Estimated by a model fitted to DFT

{"compound": "PdGa(111) on an YSF(0001) substrate", "method": "estimated r2SCAN+rVV10", "remark": "this method failed a lab check: work of separation", "work of separation [J/m²]": 0.64}
{"compound": "NbAu2(10-11) on an AuZn(100) substrate", "method": "estimated r2SCAN+rVV10", "work of separation [J/m²]": 2.72}